| Formula | Space group | System | Theory | Remark | (+/0) level relative to the valence band maximum [eV] |
|---|---|---|---|---|---|
| cubic Al3 P4 Sc1 | P-43m | P_Sc | ML-DD-RSH-CAM | further charges may be stable | 1.71 |